Within ML-DFT (r2SCAN), ZrTiSb2 (I41/amd) is found to have a resistivity ρ at 300 K of 48 micro-ohm cm. Within ML-DFT (r2SCAN), the (110) face of Sc4ZnIn (C2/c) is found to have a WF of 3.3 eV. Within ML-r²SCAN+U, CrH2O4 (C2/c) (remark: without LO-TO splitting) is found to have a highest-frequency Γ mode without LO–TO splitting of 3125 cm^-1. A dilute Co impurity in Hf (P6_3/mmc) was studied in ML-DFT (r2SCAN), where its enthalpy of dissolution of the solute from its elemental form equals 1.1 eV. Within ML-DFT (r2SCAN), a-Fe35Co26Nb22Si17 (remark: a learned potential made the glass; the modulus is about 15% above a fully relaxed glass's) is found to have a Young's modulus of 163 GPa. Mn12SiFe6 (Pmm2) was studied in ML-DFT (PBEsol), where its formation energy per atom equals 0.0 eV/atom. Ga3SbAs2 (Cc) was studied in ML-DFT (r2SCAN), where its isotropic average of the lattice thermal conductivity tensor at 300 K without isotopic disorder (phonon Boltzmann equation, r2SCAN meta-GGA) equals 22 W/mK. CaV6Se8 (P-3) was studied in ML-r²SCAN, from the Fermi surface, where its average unscreened plasma frequency equals 0.7 eV. Within ML-hybrid DFT (HSE06), the H interstitial (H_i) in Ag2InGaS4 (I-4) (remark: further charges may be stable) is found to have a (0/+) thermodynamic transition level above the valence band edge of 1.8 eV. Within ML-r²SCAN and HSE06, ZnAlON (P4_2/m) is found to have an εs of 8. Within ML-DFT (r2SCAN), TiMoN2La2 (Pmma) is found to have a shear modulus of elasticity of 60 GPa. the orthorhombic LaGaO3(110)/tetragonal BaTiO3(100) heterointerface was studied in ML-r²SCAN+rVV10 with HSE06 band edges, where its valence band offset Ev(LaGaO3) − Ev(BaTiO3) equals -0.5 eV. Zr3Pt3As4 (I-43d) was studied in ML-GW (G₀W₀@r²SCAN), where its estimated bandgap energy equals 1.1 eV. Be4Co2SBr2O3 (P4nc) was studied in ML-r²SCAN+U, where its shear modulus of elasticity equals 27 GPa. amorphous Ge0.6Mg0.4O1.6 on monolayer MoS2 was studied in ML-r²SCAN with hybrid band edges (remark: a learned potential made the glass; this method failed a lab check), where its conduction band offset Ec(Ge0.6Mg0.4O1.6) − Ec(MoS2) equals 1.3 eV. Within an ML model of a dielectric-dependent hybrid+SOC, BaZrO3/AgTaO3 on Sr0.5Pb0.5Zr0.75Sn0.25O3(001) (remark: this method failed a lab check) is found to have a conduction band offset Ec(AgTaO3) − Ec(BaZrO3) of -1.2 eV. Rb3ZnMn2F9 (P-3m1) was studied in ML-r²SCAN+U, where its effective mass (holes) equals 17 mₑ. Li4Hf3Ti9N16 (P2_1/c) was studied in ML-DFT (r2SCAN), where its formation energy per atom equals -1.7 eV/atom. cubic FeNi3(110) on top of orthorhombic CaPtO3(010) was studied in ML-r²SCAN+rVV10 with HSE06 band edges (remark: this method failed a lab check), where its electron Schottky barrier equals 1.1 eV. monolayer MoSi2N4 on Zn(0001) was studied in ML-r²SCAN+rVV10, where its unrelaxed work of separation W_sep equals 0.4 J/m^2. Within ML-DFT (r2SCAN), amorphous Ge77Er23 oxynitride with 24% N (remark: a learned potential made the glass) is found to have a ΔEf of -2.0 eV/atom. Within ML-r²SCAN and r²SCAN+rVV10, BaMg5Sb4 (P-3m1) is found to have an ion-clamped dielectric constant of 10. Within ML-r²SCAN+rVV10, the orthorhombic Cu3Ge(100)/hexagonal InN(10-10) interface (remark: this method failed a lab check) is found to have an ideal work of separation (W_sep) of 1.9 J/m^2. non-crystalline Si0.64W0.19Zr0.17O0.56N1.087 was studied in ML-r²SCAN+rVV10 (remark: a learned potential made the glass), where its Young's modulus equals 160 GPa.